Surrogate-model predictions

| formula | symmetry | case | theory | remark | result |
|---|---|---|---|---|---|
| zinc-blende SiGe | - | nearest-neighbor pair of Ge on the Si site and C substituting for Si, an ordered alloy | ML-predicted HSE06 | - | reaction energy gain for C_Si(0) + Ge_Si(0) → C_Si–Ge_Si(0) 0.08 eV |
| InGaZnO4 | P2/m | Hf substituting for Zn paired with S on the O site, an ordered alloy | ML-HSE06 | - | association energy for Hf_Zn(+2) + S_O(+4) → Hf_Zn–S_O(+6) -2.05 eV |
| β-Ga2O3 | - | P on Ga's site next to interstitial Ga | estimated HSE06 | shallow levels aren't counted | +5/+3 charge-state transition energy above the VBM 2.25 eV |
| tetragonal SrTiO3 | I4/mcm | Cl on O's site next to Nb on Ti's site | ML-HSE06 | - | energy lowering upon pairing, Cl_O(+1) + Nb_Ti(+1) → Cl_O–Nb_Ti(+2) -0.3 eV |
| ZrSiO4 | I41/amd | Cl interstitial with Mo on the Si sublattice as its nearest neighbour | ML-predicted HSE06 | - | binding energy (positive if they attract) (Mo_Si(0) + Cl_i(0) → Mo_Si–Cl_i(0)) 1.27 eV |
| HfZrO4 | Pc | Na on Zr's site next to Ta on Hf's site, an ordered alloy | estimated HSE06 | - | energy gain upon Na_Zr(-3) + Ta_Hf(+1) → Na_Zr–Ta_Hf(-2) 0.69 eV |
| bulk 2H-WS2 | - | single O atom replacing S and As at a site normally held by W on neighbouring sites | surrogate HSE06 | - | neutral complex dissociation energy 0.04 eV |
| 4H-SiC | - | nearest-neighbor pair of interstitial lithium and manganese at a carbon site | ML-predicted HSE06 | - | energy released by the reaction Mn_C(0) + Li_i(+1) → Mn_C–Li_i(+1) 0.79 eV |
| Ge-I | - | oxygen substituting for germanium next to palladium at a germanium site | estimated HSE06 | - | association energy for O_Ge(0) + Pd_Ge(-1) → O_Ge–Pd_Ge(-1) 1.58 eV |
| hexagonal La2O3 | - | Ta_La-V_La pair in charge state -1 | ML-predicted r2SCAN | - | activation energy for migration 2.15 eV |
| ceria (CeO2) | - | As on O's site next to N on O's site | estimated HSE06 | - | energy gain upon As_O(+3) + N_O(+3) → As_O–N_O(+6) 1.35 eV |
| α-Al2O3 | - | Na atom at an interstitial site next to a Ni interstitial | estimated HSE06 | shallow levels aren't counted | +1/0 level relative to the VBM 7.1 eV |